# Estimates from a network trained on simulations for possibly hypothetical materials

Pb2AlFr3I3Cl7 (No. 148), (0001) face, from the bulk band edges by ML-HSE06 → ionisation energy 6.34 eV
magnesium tetraborate (No. 63), (010) face, from the bulk band edges by ML-r²SCAN → ionisation energy 7.94 eV
Al2Ba3O6 (No. 139), (001) face, from the bulk band edges by ML-HSE06 → ionisation energy 3.83 eV
silicon diselenide (No. 82), (114) face, from the bulk band edges by ML-HSE06 → ionisation energy 7.07 eV
RbNS2O4F2 (No. 14), (100) face, from the bulk band edges by ML-HSE06 → ionisation energy 8.74 eV
Ag3MnI6O18 (No. 2), (110) face, from the bulk band edges by ML-HSE06 → ionisation energy 6.78 eV
Rb2AgVS4 (Fddd), (011) surface, from the bulk band edges by ML-r2SCAN+rVV10 → ionisation energy 4.35 eV
Hf5Ba6S16 (No. 139), (001) face, from the bulk band edges by ML-r2SCAN+rVV10 → ionisation energy 4.29 eV
VTl3Se4 (No. 217), (321) face, from the bulk band edges by ML-HSE06 → ionisation energy 5.93 eV
cubic antiperovskite Ca3AsN, (100) face, from the bulk band edges by ML-r²SCAN → ionisation energy 2.18 eV
CsCrP2Se7 (C2), (001) surface, from the bulk band edges by ML-HSE06 → ionisation energy 5.09 eV
Ag8P3Se36N9 (C2/c), (111) surface, from the bulk band edges by ML-HSE06 → ionisation energy 5.66 eV
SbSnBS4 (No. 4), (001) face, from the bulk band edges by ML-HSE06 → ionisation energy 5.66 eV
W2GaGdNa2Ba3S14 (No. 167), (05-54) face, from the bulk band edges by ML-r2SCAN+rVV10 → ionisation energy 5.51 eV
vanadium(III) sulfate (No. 14), (010) face, from the bulk band edges by ML-HSE06 → ionisation energy 8.52 eV
Sm3NiGaS7 (P63), (11-20) surface, from the bulk band edges by ML-r²SCAN (remark: 4f levels left out) → ionisation energy 4.41 eV
potassium trifluorostannate(II) (No. 198), (110) face, from the bulk band edges by ML-HSE06 → ionisation energy 6.21 eV
Mg3TeSe2 (No. 9), (11-1) face, from the bulk band edges by ML-r²SCAN → ionisation energy 6.26 eV
Fe6O5F7 (No. 5), (210) face, from the bulk band edges by ML-r2SCAN+U → ionisation energy 6.29 eV
BiTaO4 (I41/a), (001) surface, from the bulk band edges by ML-HSE06 → ionisation energy 7.78 eV
SrKP (No. 194), (10-10) face, from the bulk band edges by ML-HSE06 → ionisation energy 2.26 eV
Ga3Al2KGe3N8 (No. 1), (2-21) face, from the bulk band edges by ML-r²SCAN → ionisation energy 4.56 eV
La3AsO3 (No. 148), (10-14) face, from the bulk band edges by ML-r²SCAN → ionisation energy 3.35 eV
Sn3Cu6Ga6Zn3Se13 (No. 4), (001) face, from the bulk band edges by ML-r²SCAN → ionisation energy 4.87 eV